Surrogate-model predictions

With ML-estimated hybrid DFT (HSE06), we obtain for Cr on Si's site next to interstitial C in 4H-SiC [P63mc] a complex binding energy (isolated defects minus complex) for neutral pair from neutral constituents of 1.81 eV.